Estimates, from a fitted model

Columns: ML-estimated energy gap [eV]; ML-estimated θ_D [K]; ML-estimated thermal conductivity κ [W/(cm K)]
MgNa2Te6Ge2 | 1.10 150 0.0065
AgZn3Al0.1In0.9S5 | 2.59 278 0.0140
KSi2BiSe6 | 1.58 176 0.0062
Cr3Zn2Ag3Te8 | 0.39 167 0.0073
Br4Ag9Pr0.05Y3.95S12 | 1.99 200 0.0055
SnCsSbS5 | 2.16 182 0.0076
AgCS0.2As0.8 | 2.02 192 0.0150
Gd2Na2Sb2Se9 | 1.24 189 0.0075
CuHg2Ga0.8In0.2S4 | 1.07 219 0.0114
CsPbBr1.98Cl1.02 | 2.49 128 0.00322
Ca3KBr7 | 5.92 165 0.0086
AgIn2S3Br | 2.02 187 0.0076
Li2.4As0.28Se0.72 | 2.83 413 0.0281
Cu0.96InSe0.02Te1.98 (I-42d, tetragonal) | 0.96 195 0.0405
NaCs3Ge3Se8 | 2.19 139 0.0050
VO1.7B0.3 | 0.32 643 0.060
AlBa2PS5 | 3.24 249 0.0105
Co2Nd2KIO9 | 2.05 367 0.0168
Ag2Sm2Ba3Te7S3 | 1.03 184 0.0204
Pr3Si2Se8Cl | 2.20 224 0.0069
MgNiS2 | 0.94 407 0.0463
Ca3O2Se | 4.51 451 0.077
InZn3I3Br6 | 3.47 128 0.0066
Sn3AgK3S8 | 2.25 203 0.0078